Estimated by a model fitted to DFT

- R-3m CdCl2(0001) on a P6_3mc GaN(10-10) substrate: surrogate r2SCAN+rVV10 interface separation energy 0.33 J/m^2
- Ca(001)/TiAl-terminated Ti3AlN(001) (antiperovskite type): surrogate r2SCAN+rVV10 (remark: this method has passed no lab check, and failed one on pairs that react) work of interfacial separation per unit area 1.48 J/m^2